Estimates, from a fitted model

For each compound: ML-estimated band gap energy [electron volts]; ML-estimated Debye temperature Θ_D [K]; ML-estimated melting point T_m [kelvins]; ML-estimated formation enthalpy [eV/at.]
Amm2 Gd₄Se₃N₄, 1.19 276 1700 -1.6
ScFe(BiS₃)₂, 0.67 235 1200 -0.8
Be₀.₅Mn₀.₅GeN₂, 3.08 632 1700 -0.58
Ba₃Tm₂P₄S₁₆, 3.27 242 1300 -1.4
Tl2InAl0.15Ga0.85Se4, 1.63 157 1000 -0.61
CsGaBr₄, 4.68 115 620 -1.5
P2₁/c Na₃Ta₂AgSe₁₂, 1.36 162 870 -0.69
Mn₂.₇₁Zn₀.₂₉O₄, 2.27 494 1700 -2.0
SbGeRu, 0.39 353 1400 -0.27
Ba₃As₃BrO₁₀, 4.68 304 1500 -2.4
HgZn₄Se₄S, 1.79 240 1500 -0.75
Ni₀.₅Zn₀.₅H₂O₂, 3.82 457 890 -1.2
SnP₂Se₃O₃, 2.64 202 750 -1.1
Ho₂Au₅Br₂₁, 1.92 107 510 -0.71
Cs₃(Ag₄Se₃)₂, 0.98 143 1000 -0.53
Tb₁.₄Y₀.₆O₃, 4.74 410 2500 -3.9
Na₂HgN₄O₁₂, 3.63 232 490 -0.65
Li₁.₉₅Ag₀.₀₅S, 3.89 534 1400 -1.5
Cu₃NbS₁.₀₂Se₂.₉₈, 2.18 254 1300 -0.61
Ga₁.₃₃Gd₀.₆₇O₃, 4.82 510 2000 -2.8
Te0.9Se0.1O2, 3.47 243 910 -1.1
Sr₃S₃ClO₈, 5.40 329 1200 -2.4
LiYS2, 3.60 353 1800 -2.1
Cs0.9Rb0.1TmZnSe3, 2.52 178 1500 -1.6
Ga₄GeSe₇, 2.48 231 1100 -0.69
GeN, 2.22 433 1400 -0.18
Rb2ZrBr6, 3.41 136 1000 -1.9
Sr₆SnO₈, 4.26 412 2200 -2.9
SrBAsO₅, 5.44 480 1500 -2.5
Rb₅Li₆(RhSe₂)₁₁, 1.01 252 1200 -0.8
SrSnN₂, 1.83 434 1700 -0.57
Fm3̄m Ge₀.₄Ca₀.₆Te, 1.04 221 1300 -1.1